| Formula | Symmetry | Theory | Debye temp. (from avg. phonon frequency) [K] |
|---|---|---|---|
| Bi₂Mg₂Sr | C2/m | ML-r²SCAN+rVV10 | 242 |
| InBiB₄Rh₂O₁₂ | Pm | ML-DFT (r2SCAN) | 1025 |
| SrBaO₄ | P4/nbm | ML-r²SCAN+rVV10 | 525 |
| V9Zn6Fe3Cu2O26 | R-3m | ML-r²SCAN+U | 687 |
| NdLi₂P₄ | Fdd2 | ML-r²SCAN+rVV10 | 479 |
| Ba2HfO4 | C2/m | ML-DFT (r2SCAN) | 485 |
| Sn₈Ge₈Te₇Se₇S₂ | Pmc2₁ | ML-r²SCAN+rVV10 | 219 |
| Ga₂SrAs₂O₇ | R32 | ML-DFT (r2SCAN) | 670 |
| V₃MgO₈ | Cm | ML-r²SCAN+U | 773 |
| PtBaSb₃ | I4mm | ML-DFT (r2SCAN) | 189 |
| Ca₄SrS₅ | I4̄ | ML-r²SCAN+rVV10 | 364 |
| Ni₁₂V₈SrBa₃H₈O₄₀ | P1 | ML-r²SCAN+U | 980 |
| BeMg₃Sr₆P₁₆Se₂ | Fdd2 | ML-r²SCAN+rVV10 | 446 |
| Hg₄La₂B₂Te₇S₃ | C2 | ML-DFT (r2SCAN) | 319 |
| Fe₂YLaSi₂ | Pm | ML-DFT (r2SCAN) | 357 |
| Ca₄GeP₄ | P4₂/nmc | ML-r²SCAN+rVV10 | 381 |
| ZnSrSe₂ | Pnma | ML-DFT (r2SCAN) | 239 |
| FeY₅Ba₂C₅ | R3̄m | ML-DFT (r2SCAN) | 495 |
| AlCoFe₂ | I4mm | ML-DFT (r2SCAN) | 443 |
| GaInMgS₄ | I4̄ | ML-DFT (r2SCAN) | 427 |
| LuLiP₂O₇ | P2₁ | ML-DFT (r2SCAN) | 948 |
| SnBa₃O₄ | R3̄ | ML-r²SCAN+U | 375 |
| AlCuGeTe₄ | I4̄ | ML-r²SCAN+rVV10 | 276 |
| AgNa₂N₃O₆ | Aea2 | ML-DFT (r2SCAN) | 829 |